Estimated by a model fitted to DFT

[surrogate r²SCAN+rVV10] Ag(111) [Fm-3m]/CdP2(010) [Pna21] (remark: this method failed a lab check: work of separation): work of separation = 1 J/m²
[surrogate r²SCAN+rVV10] VRh3(110) [Pm-3m]/TaC(100) [Fm-3m]: work of separation = 3.3 J/m²